Cs2Si11As6 (Ibam); ML-r2SCAN+rVV10; formation energy from the elements: -0.18 eV/atom
KLaMgTeO6 (I4/mmm); ML-hybrid DFT (HSE06); formation energy from the elements: -2.23 eV/atom
Ba2PdMoTe4 (P-1); ML-DFT (r2SCAN); formation energy from the elements: -1.09 eV/atom
P16S17 (P2); ML-hybrid DFT (HSE06); formation energy from the elements: -0.19 eV/atom